Machine-learning estimates, not calculations

Crystal; Method; Remark; Work of interfacial separation [J m⁻²]
cubic CoAl(110) on top of monoclinic Bi2In4S9(100); ML-r2SCAN+rVV10; this method failed a lab check: work of separation; 1.25
hexagonal Hf3Al3C5(0001) on top of rhombohedral NaErS2(10-14); ML-r2SCAN+rVV10; this method failed a lab check: work of separation; 1.38